BaMn7Zn14 in P-31m, neutral Zn vacancy, Zn-rich
functional: ML-DFT-r2SCAN
change in total magnetic moment: 0.42 μ_B

Ti₃NiAl₂N (titanium nickel aluminum nitride) in P2/m, No. 10
functional: ML-DFT-r2SCAN
ratio of absorption cross-section to particle volume for a small sphere suspended in water at wavelengths of 700 to 1350 nm: 5.03 μm²/μm³